Neural-network predictions for materials that may not exist.

Crystal  Space group  Functional  Result
monoclinic Au4BiCu4Pd5Rh3  Pm, monoclinic  ML-r2SCAN meta-GGA  plasma frequency ωp 3.5 eV
monoclinic Ba5Pd2Al5 intermetallic  C2/m, monoclinic  ML-r2SCAN meta-GGA  plasma frequency ωp 2.6 eV
HfSn  Cmcm  ML-r2SCAN, from the Fermi surface  direction-averaged plasma frequency 3.2 eV
tetragonal YIrGa6 intermetallic  P4/mmm, tetragonal  ML-r2SCAN meta-GGA  plasma frequency ωp 5.3 eV
tetragonal Au2GaAl3 intermetallic  P-4m2, tetragonal  ML-r2SCAN meta-GGA  plasma frequency ωp 7.5 eV
cubic strontium calcium phosphide (Sr2Ca6P)  Fm-3m, cubic  ML-r2SCAN meta-GGA  plasma frequency ωp 2.4 eV
orthorhombic Al2Au8Cu10Ge9Y9  Amm2, orthorhombic  ML-r2SCAN meta-GGA  plasma frequency ωp 2.9 eV
monoclinic Ba3Mg2Ga11Pt7 intermetallic  C2/m, monoclinic  ML-r2SCAN meta-GGA  plasma frequency ωp 3.5 eV